| Compound | Theory | Result |
|---|---|---|
| film of cubic Ar(100) on rhombohedral AlF3(01-12) | ML-r2SCAN+rVV10 with HSE06 band edges | valence band offset of Ar with respect to AlF3 2.18 eV |
| P42/mnm SnO2(100) on Cmcm Ta3N5(110) | ML-r2SCAN+rVV10 with HSE06 band edges | valence band offset of SnO2 with respect to Ta3N5 -2.08 eV |